Estimated by a model fitted to DFT

[ML-predicted HSE06 hybrid DFT] bixbyite In2O3 (Ia-3), W on In's site next to interstitial Co: pair binding energy (isolated defects minus complex) for neutral pair from neutral constituents = -0.43 eV
[ML-predicted HSE06 hybrid DFT] hafnium oxide (HfO₂) (Pca2₁, no. 29), defect pair of a substitutional Cu impurity at the Hf site and the Fe interstitial: pair binding energy (isolated defects minus complex) for Cu_Hf[−3] + Feᵢ[−1] -> (Cu_Hf–Feᵢ)[−4] = 0.52 eV